Estimates for ideal, clean interfaces

[estimated r2SCAN+rVV10] SrO(100) [Fm-3m] grown on P2O5(100) [Pnma]: work per unit area to separate the interface into two free surfaces = 0.35 J/m2
[estimated r2SCAN+rVV10] Pnma CuSbS2(001) on P63/m Si3N4(10-10): work per unit area to separate the interface into two free surfaces = 1.41 J/m2